Estimates, from a fitted model

Columns: ML-estimated band gap [electron volts]; ML-estimated static dielectric constant ε(0); ML-estimated Debye temperature θ_D [K]; ML-estimated heat of formation [eV per atom]; ML-estimated volume per atom [Å³]
Zn0.3Cd0.5Se0.7S0.5 is 2.0, 12.0, 215, -0.59, 23.7
RbLa0.9Bi0.1O2 is 3.8, 20.6, 284, -2.74, 20.0
Al0.56In0.44P is 2.3, 10.8, 392, -0.55, 22.5
Dy6Mg(GeS7)2 [P63] is 2.6, 15.2, 298, -1.79, 21.1
HgPbCuSe3 is 0.9, 26.8, 153, -0.30, 25.2
Tl0.8Ga0.5Sn0.5Se2 is 1.5, 21.7, 153, -0.52, 28.2
ILiS3 is 2.3, 7.7, 176, -0.46, 25.8
Ag0.1Na0.9InSnS4 is 2.1, 12.3, 219, -0.79, 24.4